Machine-learning estimates, not calculations

With ML-predicted r2SCAN, we obtain for Au migration by the interstitial mechanism in ZrO2 [P42/nmc] (tetragonal, charge +1) a migration barrier of 1.51 eV.
Calculations on an In–Sc defect pair (InGa–ScGa) in monoclinic gallia with ML-estimated HSE06 yield a binding energy (positive if they attract) (In_Ga(0) + Sc_Ga(0) → In_Ga–Sc_Ga(0)) of 0.01 eV.
Calculations on a Zn–N defect pair (Zn_Ga–Nᵢ) in indium gallium zinc oxide (InGaZnO₄) [P2/m] (chemically ordered alloy) with estimated HSE06 (remark: shallow levels aren't counted) yield a transition level above valence band (+2/+1) of 0.65 eV.
With ML-predicted HSE06, we obtain for a B–Ge defect pair (BC–GeSi) in zinc blende carborundum (remark: shallow levels aren't counted) a transition level above valence band (0/-1) of 0.77 eV.